Machine-learning estimates, not calculations

alpha-aluminum oxide, silver–calcium complex (AgAl–CaAl) | ML-predicted HSE06 | E_bind for Fermi energy at the conduction band edge (positive = bound) -0.68 eV
4H-silicon carbide, magnesium–zirconium complex (MgSi–ZrC) | estimated HSE06 (remark: shallow levels aren't counted) | (−/2−) charge transition level above the VBM 2.87 eV
wurtzite aluminum nitride (P6_3mc), iron–manganese complex (FeAl–MnAl) | ML-predicted HSE06 | E_bind for Fermi energy at the conduction band edge (positive = bound) -0.37 eV
polar orthorhombic hafnia (Pca2_1), tantalum–titanium complex (TaHf–TiHf) | estimated HSE06 | E_bind for (Ta_Hf–Ti_Hf)^{0} formed from Ta_Hf^{+} + Ti_Hf^{-} (positive = bound) 0.32 eV